# ML estimates (not simulated directly)

We ran ML-r2SCAN on Mo2AgLaO8 (space group I-4, #82) (at T = 300 K) and found that its lattice thermal conductivity κl in the absence of isotopic disorder is 1.60 W/(m K). We ran ML-r2SCAN on Ac2LiSbO6 (space group C2/m, #12) (at T = 300 K) and found that its lattice thermal conductivity κl in the absence of isotopic disorder is 2.12 W/(m K).